Predictions of a model fitted to DFT for real and hypothetical materials (not simulated directly)

With ML-r²SCAN+rVV10, we obtain for Tl(0001) deposited on YTaO4(010) (remark: this method failed a lab check) a separation work of 0.4 J m-2.